# Approximate values from a learned model (not first-principles results)

According to ML-r2SCAN+rVV10, a-As₂₈Sb₂₈Te₂₀S₂₄ (remark: a learned potential made the glass) has a mass density (ρ) of 4.94 g/cm3. According to ML-DFT-r2SCAN, a-Co₄₉Ti₆B₄₅ (remark: a learned potential made the glass) has a mass density (ρ) of 7.18 g/cm3. At the ML-DFT-r2SCAN level, amorphous Mo₈₂Co₁₈ alloy (remark: a learned potential made the glass) shows a mass density (ρ) of 9.86 g/cm3. According to ML-r2SCAN+rVV10, a-Ge₁₈Te₅₉Se₂₃ (remark: a learned potential made the glass) has a mass density (ρ) of 5.14 g/cm3. At the ML-r2SCAN+rVV10 level, a-Ge₁₃Se₆₃S₂₄ (remark: a learned potential made the glass) shows a mass density (ρ) of 3.68 g/cm3. According to ML-r2SCAN+rVV10, a-(SiO₂)₀.₇₁₈(La₂O₃)₀.₁₀₅(TiO₂)₀.₁₇₇ (remark: a learned potential made the glass) has a mass density (ρ) of 3.38 g/cm3. According to ML-r2SCAN+rVV10, amorphous Bi47Zr39Nb14 oxide (remark: a learned potential made the glass) has a mass density (ρ) of 6.89 g/cm3. According to ML-r2SCAN+rVV10, a-(ZnO)₀.₈₀₂(SiO₂)₀.₁₅₆(Ga₂O₃)₀.₀₄₂ (remark: a learned potential made the glass) has a mass density (ρ) of 4.91 g/cm3. At the ML-r2SCAN+rVV10 level, amorphous In69Hf13Sn9Al9 oxide (remark: a learned potential made the glass) shows a mass density (ρ) of 6.97 g/cm3. At the ML-DFT-r2SCAN level, amorphous W₄₇Ir₃₁Pt₂₂ alloy (remark: a learned potential made the glass) shows a mass density (ρ) of 16.35 g/cm3. At the ML-DFT-r2SCAN level, amorphous Fe₅₄K₂₁B₂₅ alloy (remark: a learned potential made the glass) shows a mass density (ρ) of 4.64 g/cm3. According to ML-r2SCAN+rVV10, a-(Nb₂O₅)₀.₅₂₇(Ta₂O₅)₀.₂₉₁(ZrO₂)₀.₁₈₂ (remark: a learned potential made the glass) has a mass density (ρ) of 5.32 g/cm3. According to ML-r2SCAN+rVV10, a-(HfO₂)₀.₇₀₅(ZrO₂)₀.₂₅₉(Nb₂O₅)₀.₀₃₆ (remark: a learned potential made the glass) has a mass density (ρ) of 8.16 g/cm3. According to ML-r2SCAN+rVV10, amorphous Si83B17 oxynitride with 42% N (remark: a learned potential made the glass) has a mass density (ρ) of 2.51 g/cm3. At the ML-r2SCAN+rVV10 level, amorphous Ta80Al20 oxide (remark: a learned potential made the glass) shows a mass density (ρ) of 6.87 g/cm3. According to ML-r2SCAN+rVV10, a-Si₀.₉₆Al₀.₀₄O₁.₁₈₃N₀.₅₃₁ (remark: a learned potential made the glass) has a mass density (ρ) of 2.55 g/cm3. According to ML-r2SCAN+rVV10, amorphous Si15In9As11Se65 (remark: a learned potential made the glass) has a mass density (ρ) of 4.09 g/cm3. At the ML-r2SCAN+rVV10 level, a-Ga₁₇Te₁₁S₇₂ (remark: a learned potential made the glass) shows a mass density (ρ) of 3.10 g/cm3. At the ML-r2SCAN+rVV10 level, amorphous Si68Y32 oxynitride with 37% N (remark: a learned potential made the glass) shows a mass density (ρ) of 3.63 g/cm3. According to ML-r2SCAN+rVV10, amorphous Ge25Te38S25In12 (remark: a learned potential made the glass) has a mass density (ρ) of 4.87 g/cm3. At the ML-r2SCAN+rVV10 level, a-Ge₄₅Si₂₈Te₂₇ (remark: a learned potential made the glass) shows a mass density (ρ) of 4.72 g/cm3. According to ML-r2SCAN+rVV10, a-(Al₂O₃)₀.₂₄₂(TiO₂)₀.₄₁(HfO₂)₀.₂₇₃(ZrO₂)₀.₀₇₅ (remark: a learned potential made the glass) has a mass density (ρ) of 5.23 g/cm3. At the ML-r2SCAN+rVV10 level, a-Si₀.₇₇Zr₀.₂₃O₀.₄₉₄N₁.₀₀₄ (remark: a learned potential made the glass) shows a mass density (ρ) of 3.55 g/cm3. At the ML-DFT-r2SCAN level, amorphous Fe₆₆Nb₁₁B₂₃ alloy (remark: a learned potential made the glass) shows a mass density (ρ) of 7.48 g/cm3.